Y₁₆AuGe₁₁ [I4̄m2] by ML-r2SCAN => K0 73 GPa
Ba₃BYTe₆ [R3̄c] by ML-r2SCAN+rVV10 => K0 32.8 GPa
Ba13MgZr3Se20 [C2] by ML-r2SCAN+rVV10 => K0 41.8 GPa
NbNiIrS₄ [C2/m] by ML-r2SCAN => K0 95 GPa